Estimates, from a fitted model

Columns: ML-estimated total thermal conductivity [W/(m K)]; ML-estimated ΔH_f [eV/at.]; ML-estimated mean atomic volume [Å³ per atom]; ML-estimated bulk modulus B [gigapascals]
AgCsTe [Pnma, No. 62]: 0.53, -0.75, 37.2, 20
CsMo3Br3F4: 1.11, -1.83, 23.5, 18
PRhTi: 8.7, -1.19, 13.66, 200
BaF2O5SeW: 1.14, -2.36, 15.03, 40
LiNdO6Zr2: 2.61, -3.56, 12.63, 140
Br2O14Sr3Te3: 1.61, -1.78, 15.94, 65
BaSe8Zn7: 1.54, -1.03, 23.9, 55
Ba0.6Sr0.4Mg2Sb2: 2.95, -0.85, 31.3, 36
Cs2Ag0.9Cu0.1BiBr6: 0.344, -1.26, 36.0, 24
InNb2PtS12Sm3: 0.92, -1.47, 21.1, 75
FeLiS2: 7.7, -0.92, 19.40, 45
KS4SiY: 1.58, -1.66, 24.5, 28
LuO3Tb: 2.62, -3.87, 13.77, 160
Cd0.1Mn0.9Te: 1.61, -0.53, 26.9, 37
AuNaO8Sr4: 1.44, -2.16, 14.99, 90
Ag3CsTe2: 0.236, -0.47, 29.7, 28
AgCsSe: 0.59, -0.83, 32.6, 21
B2GdO6Sc [R-3, No. 148]: 7.5, -3.37, 10.96, 150
PbSe2Sn: 0.95, -0.46, 27.7, 48
AgAuO: 2.25, -0.12, 17.12, 74
CuORuSe: 3.65, -0.56, 14.39, 120
selenium tetrafluoride: 1.28, -1.68, 15.68, 11
Zr0.89Y0.11O1.926: 2.72, -3.79, 11.67, 180
CsF5Pb2 [I4/mcm, No. 140]: 0.59, -2.47, 19.79, 26
chromium dinitride: 56, -0.38, 7.92, 330
EuScTe3: 1.05, -1.50, 30.8, 43
LiY0.3Lu0.7F4: 3.88, -4.03, 11.70, 90
Dy3La4S6Se6Tl3: 1.04, -1.93, 28.2, 46
LiP2: 3.42, -0.48, 18.10, 37
Mo2NaNdO8: 2.48, -2.52, 13.95, 78
BiBr3I3La: 0.382, -1.22, 38.8, 16
CsLiO: 1.39, -1.59, 20.0, 26